Estimated by a model fitted to DFT

ML-estimated r2SCAN+rVV10 gives the Zn(0001)–rhenium diboride-structured ReB2(11−20) interface (remark: this method has passed no lab check, and failed one on pairs that react) a work of separation of 2.8 J/m². ML-estimated r2SCAN+rVV10 gives Nb2Se9(001) on a LaSeF(10-10) substrate a work of separation of 0.4 J/m². ML-estimated r2SCAN+rVV10 predicts that Ir(111) on a Ta2Si(112) substrate has a work of separation of 5.4 J/m². ML-estimated r2SCAN+rVV10 gives BiI3(01-12) on a PbS(111) substrate a work of separation of 0.3 J/m². ML-estimated r2SCAN+rVV10 gives Mo3Si(110) on an Ac(111) substrate a work of separation of 3 J/m². ML-estimated r2SCAN+rVV10 gives Fm-3m Cu(111) on P-3m1 MgCl2(0001) (remark: this method failed a lab check: work of separation) a work of separation of 0.2 J/m². ML-estimated r2SCAN+rVV10 predicts that MgH2(100) on a TiO2(110) (P42/mnm) substrate has a work of separation of 1.1 J/m². ML-estimated r2SCAN+rVV10 gives Ir4Si5(100) on a Nd(0001) substrate a work of separation of 3.3 J/m². ML-estimated r2SCAN+rVV10 predicts that GeAsSe(001) on a RuGe(100) substrate has a work of separation of 1.1 J/m². ML-estimated r2SCAN+rVV10 predicts that Co2FeAl(110) on a tetragonal BaTiO3(100) substrate (remark: this method failed a lab check: work of separation) has a work of separation of 1.6 J/m². ML-estimated r2SCAN+rVV10 gives LaRh2(100) on a Pt(111) substrate a work of separation of 3.8 J/m². ML-estimated r2SCAN+rVV10 predicts that TmIn3(110) on a ZnAl2O4(110) substrate (remark: this method failed a lab check: work of separation) has a work of separation of 1.7 J/m². ML-estimated r2SCAN+rVV10 predicts that P-6m2 WC(10-10) on Pm-3n W(110) has a work of separation of 5.6 J/m². ML-estimated r2SCAN+rVV10 predicts that V3B2(201) on a PtGe2(110) substrate has a work of separation of 3.2 J/m². ML-estimated r2SCAN+rVV10 predicts that Cmcm NbB(010) on Pnnm NiSb2(010) has a work of separation of 2.9 J/m². ML-estimated r2SCAN+rVV10 predicts that LaSe(100) on a CaBr2(100) substrate (remark: this method failed a lab check: work of separation) has a work of separation of 0.4 J/m². ML-estimated r2SCAN+rVV10 gives TiN(100) on a Tb(10-10) substrate a work of separation of 2.3 J/m². ML-estimated r2SCAN+rVV10 predicts that BaSe3(100) on a BaTe(100) substrate has a work of separation of 0.4 J/m². ML-estimated r2SCAN+rVV10 predicts that TbHg(111) on a V2AlC(0001) substrate has a work of separation of 3.3 J/m². ML-estimated r2SCAN+rVV10 predicts that RbCl(100) on a CaMoO4(001) substrate has a work of separation of 0.3 J/m². ML-estimated r2SCAN+rVV10 gives Ru(10-11) on a ThSiO4(100) substrate (remark: this method failed a lab check: work of separation) a work of separation of 1.3 J/m². ML-estimated r2SCAN+rVV10 gives Ti2O(0001) on a cubic ZnS(111)A substrate (remark: this method failed a lab check: work of separation) a work of separation of 2.5 J/m². ML-estimated r2SCAN+rVV10 gives Ti5Se4(100) on a Ba2ZnAs2(010) substrate (remark: this method failed a lab check: work of separation) a work of separation of 0.4 J/m². ML-estimated r2SCAN+rVV10 predicts that P63/mmc Ta2GaC(0001) on Fm-3m Ag(111) has a work of separation of 3.4 J/m². ML-estimated r2SCAN+rVV10 predicts that Ta4AlC3(0001) on a Bi2GeTe4(0001) substrate (remark: this method failed a lab check: work of separation) has a work of separation of 2.1 J/m². ML-estimated r2SCAN+rVV10 gives I4/mmm NbGa3(001) on Pnma SrHfO3(010) (remark: this method failed a lab check: work of separation) a work of separation of 1.2 J/m². ML-estimated r2SCAN+rVV10 predicts that KGa3(112) on a Cu2CdSnTe4(001) substrate has a work of separation of 0.8 J/m². ML-estimated r2SCAN+rVV10 predicts that BaS3(101) on an YF3(101) substrate has a work of separation of 0.7 J/m². ML-estimated r2SCAN+rVV10 gives LaGa2(10-12) on a TaN(11-20) (P-62m) substrate a work of separation of 2.2 J/m². ML-estimated r2SCAN+rVV10 predicts that the Re(0001)–orthorhombic perovskite-structured CaTiO3(100) interface (remark: this method failed a lab check: a work of adhesion's change between two substrates) has a work of separation of 1.5 J/m². ML-estimated r2SCAN+rVV10 gives the Pd(001)–SiC(110) (zinc blende type) interface (remark: this method failed its lab check) a work of separation of 3.6 J/m². ML-estimated r2SCAN+rVV10 gives Ba3Nb2O8(0001) on a Na3As(0001) substrate a work of separation of 0.9 J/m².